According to ML-HSE06 on a learned potential's paths, Mn migration by the vacancy mechanism in Mn2(TeO3)Br2 (Pccn) (charge: 2, path: the easiest) has a migration barrier of 0.9 eV. At the ML-r²SCAN+rVV10 with HSE06 band edges level, the Pm3̄m RbCaF₃(100)/R3̄m Ba₂NF(101̄4) heterointerface shows a valence offset (film less substrate) of -5.8 eV. At the ML-r2SCAN meta-GGA level, largely disordered La₃Pt deposited on amorphous HfO₂ (remark: a learned potential made the glass) shows a unrelaxed work of separation of 3.6 J/m². According to ML-r2SCAN meta-GGA, a neutral Zr vacancy (Vac_Zr) in ZrV₂Hf₄ (No. 139) (Zr-rich) has a defect formation energy of 2.6 eV.